Estimated by a model fitted to DFT

{"compound": "HfO₂ (hafnium oxide)", "space_group": "Pca2₁, #29", "system": "interstitial carbon diffusion, polar orthorhombic, net charge 0", "method": "ML-predicted r2SCAN", "migration barrier [eV]": 1.33}